Estimates for ideal, clean interfaces

[estimated r2SCAN+rVV10] rhombohedral Bi(01-12) on top of trirutile ZnSb2O6(100) (remark: this method failed a lab check: work of separation): work of separation = 0.75 J m⁻²
[estimated r2SCAN+rVV10] tetragonal Pd4Se(001) on top of cubic pyrochlore Ca2Ta2O7(100) (remark: this method failed a lab check: work of separation): work of separation = 1.22 J m⁻²
[estimated r2SCAN+rVV10] tetragonal Ti2N(210) on top of cubic Ge(110) (remark: this method failed a lab check: work of separation): work of separation = 2.94 J m⁻²
[estimated r2SCAN+rVV10] Cu(111) on TiSi2(111) (C49 structure) (remark: this method has passed no lab check, and failed one on pairs that react): work of separation = 2.9 J m⁻²